Predictions of a model fitted to DFT (not calculations)

Calculations on amorphous Sn$_{0.57}$Si$_{0.34}$W$_{0.09}$O$_{2.09}$ with ML-r²SCAN with HSE06's shift (remark: a learned potential made the glass; this method failed a lab check) yield a predicted Tauc gap of 3.54 eV.
Calculations on the (110) surface plane of cubic HfCaF$_{6}$ (from the bulk band edges) with ML-HSE06 yield an ionization potential of 11.41 eV.